Learned estimates of DFT results for known or invented materials:

Calculations on amorphous Ga14Sb8Te72Se6 with ML-r2SCAN with HSE06's shift (remark: a learned potential made the glass; this method failed a lab check) yield a predicted E$_{g}$ (Tauc) of 0.64 eV.